Estimates, from a fitted model

# ML-estimated enthalpy of formation [eV/atom]; ML-estimated volume per atom [Å³]; ML-estimated bulk modulus K [GPa]; ML-estimated thermal conductivity [W/(cm K)]; ML-estimated melting temperature [K]
Mg2Fe | 0.03 18.02 61 0.189 1050
K5Fe3F14 | -2.86 14.54 38 0.0286 1012
HfGeS3 | -1.20 22.1 33 0.0194 1282
Ni0.9Sb0.1 | -0.10 11.68 180 0.370 1501
YbH3 | -0.51 9.41 56 0.052 997
Sr2CaGa2GeO8 | -2.73 14.54 90 0.0176 1787
Na2H2SO5 | -1.72 11.37 32 0.0155 733
Hf0.15Zr0.85B1.92 | -1.07 10.25 240 1.05 3408
NdMn2 | -0.04 19.20 63 0.0352 1268
RbTlS2 | -0.76 28.8 22 0.0088 896
LaN2 | -1.05 14.38 120 0.101 1699
Zn3Sn | 0.00 18.28 64 0.72 515
FeF | -1.75 11.87 90 0.073 1302
Ba2ZnTe2O7 (P-42_1m) | -2.08 17.86 51 0.0113 1339
Ca3Hf2Mg8N10 | -1.24 12.81 120 0.0322 1929
MnIr2Cl | -0.46 16.22 110 0.247 1516
YSb3 | -0.65 27.2 56 0.144 1245
Zr2FeNi | -0.33 16.69 130 0.143 1395
H2GeO3 (C2/c) | -1.49 9.50 44 0.052 700
molybdenum monocarbide | -0.19 10.25 350 1.30 2913
IrIn (Pm-3m) | -0.19 16.36 190 0.357 1749
In2TiS5 (Cmcm) | -0.98 20.8 59 0.0117 1257
K2CdCl4 | -1.91 28.9 19 0.0117 818
Pr2Si2S7 | -1.60 22.9 48 0.0099 1393
Eu3Ti4 | -0.02 26.6 39 0.0347 1114
Rb2MnBr6 | -1.41 31.5 15 0.0060 745
TmN2 | -1.20 11.29 180 0.124 1999
Sn0.8Al0.2O1.909 | -2.18 11.18 220 0.209 1926
ScPd2O (Fm-3m) | -1.61 13.34 160 0.212 1800
Hf0.5428Zr0.3772Se | -1.41 19.80 120 0.0274 2148
Ni0.3Ru0.7As2 (Pnnm) | -0.34 16.54 150 0.087 1377
YMg3 | -0.14 24.5 44 0.411 1078